Estimated by a model fitted to DFT

Crystal	Theory	Work of separation per unit area [J/m2]
P-6m2 GaSe(0001) on P-3m1 MgCl2(0001)	ML-predicted r²SCAN+rVV10	0.2
P-3m1 CaMg2N2(10-11) on P212121 ZnO2H2(101)	ML-predicted r²SCAN+rVV10	0.8